Sr3Pd7In2 (R-3m, no. 166) / ML-DFT-r2SCAN / R(450 nm) 52.9 %
Ag3Gd3SnS8 (R-3m, no. 166) / ML-DFT-r2SCAN / stiffness coefficient c11 109 GPa